## ordered IrIn0.5Al0.5 (P4/mmm), (102) face
ML-DFT-r2SCAN results
work function: 4.94 eV

## Ti2RuAg3 (P4/mmm), (101) surface
ML-DFT-r2SCAN results
work function: 4.05 eV